Predictions of a model fitted to DFT:

crystal & functional & remark & φBn [eV] \\
\hline
Ta2Ni–AlN (10-10) interface & ML-r²SCAN with HSE06 band edges & this method failed a lab check & 2.6 \\